Q: What does ML-r2SCAN+rVV10 give for C9H8N2 (Pc, no. 7)?
A: The incompressibility is 12.2 GPa.

Q: What does ML-DFT (r2SCAN) give for Er3 Hf1 Sb3 Zr2 (F-43m, no. 216)?
A: The incompressibility is 86 GPa.

Task: estimate the ML-DFT (r2SCAN) result for Ni7 Ti6 Zn16 (Fm-3m, no. 225).
Answer: incompressibility 136 GPa

Q: What does ML-r2SCAN+rVV10 give for In1 Ti2 W1 (P4/mmm, no. 123)?
A: The incompressibility is 148 GPa.

Task: estimate the ML-DFT (r2SCAN) result for Ag1 As2 B1 Se4 Zn5 (Ima2, no. 46).
Answer: incompressibility 69 GPa

Q: What does ML-DFT (r2SCAN) give for Al3 Mg3 Rh2 Ru1 (P422, no. 89)?
A: The incompressibility is 122 GPa.

Task: estimate the ML-DFT (r2SCAN) result for Zr5Ga2Si (I4/mcm).
Answer: incompressibility 118 GPa

Q: What does ML-DFT (r2SCAN) give for Cs1 Mg1 Mo5 S9 (P-1, no. 2)?
A: The incompressibility is 51.8 GPa.

Q: What does ML-r2SCAN+U give for Tl8CdCu2O6 (P-1)?
A: The incompressibility is 20.7 GPa.

Task: estimate the ML-DFT (PBEsol) result for Ba1 Cd1 Ni2 Sc6 Si8 (P1, no. 1).
Answer: incompressibility 95 GPa

Task: estimate the ML-r2SCAN+rVV10 result for MnO2Cl2·H2O (Pmn21, no. 31).
Answer: incompressibility 30.2 GPa

Task: estimate the ML-DFT (r2SCAN) result for C2 Ce3 N2 (Fmmm, no. 69).
Answer: incompressibility 115 GPa

Task: estimate the ML-r2SCAN+rVV10 result for Cs5KPtTe2 (Amm2).
Answer: incompressibility 14.4 GPa

Task: estimate the ML-DFT (r2SCAN) result for CsTlHfF6 (P-1).
Answer: incompressibility 22.4 GPa

Task: estimate the ML-DFT (r2SCAN) result for Au4 Mg2 Y1 Zr1 (P4/mmm, no. 123).
Answer: incompressibility 106 GPa

Task: estimate the ML-r2SCAN+U+rVV10 result for RbTiBr3 (C2/m).
Answer: incompressibility 17.5 GPa

Q: What does ML-DFT (r2SCAN) give for Mg14 N3 Sr2 (P-3m1, no. 164)?
A: The incompressibility is 45.0 GPa.

Task: estimate the ML-DFT (r2SCAN) result for Mg2 O12 Si5 (Pmma, no. 51).
Answer: incompressibility 53 GPa

Task: estimate the ML-r2SCAN+rVV10 result for Ba4Mg8Cd2Se11 (P31).
Answer: incompressibility 42.7 GPa

Task: estimate the ML-DFT (r2SCAN) result for Cr1 Cu6 F18 Tl2 (I4122, no. 98).
Answer: incompressibility 69 GPa

Task: estimate the ML-r2SCAN+rVV10 result for Gd1 K1 Si1 Te4 (P21, no. 4).
Answer: incompressibility 19.6 GPa

Q: What does ML-DFT (r2SCAN) give for Al6 Bi1 Sn5 (P4mm, no. 99)?
A: The incompressibility is 55 GPa.

Q: What does ML-DFT (r2SCAN) give for Ga1 H12 N4 O14 Te2 Tl5 (Cm, no. 8)?
A: The incompressibility is 28.8 GPa.

Q: What does ML-DFT (r2SCAN) give for Ag10 Au8 Pd3 Rh1 (P2/m, no. 10)?
A: The incompressibility is 137 GPa.